Within ML-r2SCAN, diamond (111) contacted by VNi₃ is found to have an areal energy density of the interface of 3.3 J/m2. diamond (110) contacted by Ti₂N was studied in ML-r2SCAN, where its areal energy density of the interface equals 3.7 J/m2. Within ML-r2SCAN, YGa2 on GaP(001) is found to have an areal energy density of the interface of 0.3 J/m2. Within ML-r2SCAN, β-Ga₂O₃ (001) contacted by V₃Si is found to have an areal energy density of the interface of 0.2 J/m2. V3Si on AlP(001) was studied in ML-r2SCAN, where its areal energy density of the interface equals 0.8 J/m2. Within ML-r2SCAN, SiGe (100) contacted by LaS is found to have an areal energy density of the interface of 0.7 J/m2. AlAs (001) contacted by WB₂ was studied in ML-r2SCAN, where its areal energy density of the interface equals 1.9 J/m2. Within ML-r2SCAN, InP (110) contacted by VSi₂ is found to have an areal energy density of the interface of 1.6 J/m2. Within ML-r2SCAN, 4H-SiC (0001̄) contacted by ScIn₃ is found to have an areal energy density of the interface of 1.3 J/m2. Si (110) contacted by Zr₃Au, with segregated Mg was studied in ML-r2SCAN, where its areal energy density of the interface equals -0.3 J/m2. O-terminated diamond (100) contacted by VIr was studied in ML-r2SCAN, where its areal energy density of the interface equals -2.8 J/m2. c-BN (110) contacted by Nb₃Sn was studied in ML-r2SCAN, where its areal energy density of the interface equals 3.4 J/m2. Within ML-r2SCAN, ZnSe (001) contacted by Er₃Si₅ is found to have an areal energy density of the interface of -0.6 J/m2. ZnO (0001) contacted by Ti₄P₃ was studied in ML-r2SCAN, where its areal energy density of the interface equals -2.0 J/m2. Within ML-r2SCAN, O-terminated diamond (100) contacted by ZrNi is found to have an areal energy density of the interface of -5.6 J/m2. Ti3Ga on AlP(001) was studied in ML-r2SCAN, where its areal energy density of the interface equals 0.1 J/m2.